A fitted model's guesses

Compound & Symmetry & Functional & Absorptive part of the interband relative permittivity at 1.5 eV \\
\hline
Sc4Pd5Zn & C2/m & ML-DFT-r2SCAN & 11.4 \\